Estimated by a model fitted to DFT

{"formula": "tetragonal Nb₄N₅(100) on top of α-Al(100)", "xc": "surrogate r2SCAN+rVV10", "ideal work of separation [J/m²]": 2}
{"formula": "cubic Co₂MnSi(111) on top of cubic RbF(100)", "xc": "surrogate r2SCAN+rVV10", "remark": "this method failed a lab check: work of separation", "ideal work of separation [J/m²]": 0.5}